Approximate values from a learned model for real and hypothetical materials.

When a (0 1 0)-oriented surface of orthorhombic chromium oxide (CrO<sub>3</sub>) (Pbcn, #60) is calculated with ML-DFT (PBEsol), the ionisation energy is 8.72 eV.
When a (2 0 -1)-oriented surface of monoclinic calcium cerium copper oxide (CaCeCu<sub>2</sub>O<sub>4</sub>) (C2/m, #12) is calculated with ML-r²SCAN+U+rVV10, the ionisation energy is 4.98 eV.